Machine-learning estimates, not calculations

ML-r2SCAN+rVV10 predicts that Ce(001) on La2SiO5(100) (X1 oxyorthosilicate structure) (remark: this method failed a lab check: a work of adhesion's change between two substrates) has a work of separation W_sep of 1.22 J m⁻².
ML-r2SCAN+rVV10 gives an AgSbF6 (100) [Ia-3]/PbBrF (001) [P4/nmm] junction a work of separation W_sep of 0.38 J m⁻².
ML-r2SCAN+rVV10 predicts that a Nb (110) [Im-3m]/InSe (0001) [R3m] junction (remark: this method failed a lab check: work of separation) has a work of separation W_sep of 1.97 J m⁻².
ML-r2SCAN+rVV10 predicts that AgMg(110) on N-ended TaN(0001) (tungsten carbide structure) (remark: this method has passed no lab check, and failed one on pairs that react) has a work of separation W_sep of 3.34 J m⁻².
ML-r2SCAN+rVV10 predicts that a Nb6C5 (11-1) [C2/m]/Mo (110) [Im-3m] junction has a work of separation W_sep of 4.12 J m⁻².
ML-r2SCAN+rVV10 gives P42/mnm Ti2N(110) on I4/mcm Ni2B(110) a work of separation W_sep of 4.86 J m⁻².
ML-r2SCAN+rVV10 gives a RbLuSe2 (10-14) [R-3m]/Mg3Sb2 (0001) [P-3m1] junction a work of separation W_sep of 0.76 J m⁻².
ML-r2SCAN+rVV10 predicts that an InP (110) [F-43m]/AgAlSe2 (101) [I-42d] junction has a work of separation W_sep of 0.54 J m⁻².
ML-r2SCAN+rVV10 gives TiN (001) on a Si-terminated Mo5Si3 (110) substrate (remark: this method has passed no lab check, and failed one on pairs that react) a work of separation W_sep of 1.58 J m⁻².
ML-r2SCAN+rVV10 predicts that an YZn (110) [Pm-3m]/CuAu3 (110) [Pm-3m] junction has a work of separation W_sep of 3.38 J m⁻².
ML-r2SCAN+rVV10 predicts that an YAg (110) [Pm-3m]/CrB (010) [Cmcm] junction has a work of separation W_sep of 3.37 J m⁻².
ML-r2SCAN+rVV10 gives a Ba2CaWO6 (110) [I4/m]/SnF4 (001) [I4/mmm] junction a work of separation W_sep of 0.6 J m⁻².
ML-r2SCAN+rVV10 predicts that a Co2Si (001) [Pnma]/Cu2SnTe3 (101) [Imm2] junction has a work of separation W_sep of 2.13 J m⁻².
ML-r2SCAN+rVV10 predicts that a SrCaGe (001) [Pnma]/AlPO4 (0001) [P3_121] junction has a work of separation W_sep of 2.19 J m⁻².
ML-r2SCAN+rVV10 gives a VFeSb (100) [F-43m]/BaTiO3 (100) [P4mm] junction a work of separation W_sep of 1.67 J m⁻².
ML-r2SCAN+rVV10 gives Ir (001) on a ReB2 (11−20) substrate (remark: this method has passed no lab check, and failed one on pairs that react) a work of separation W_sep of 5.8 J m⁻².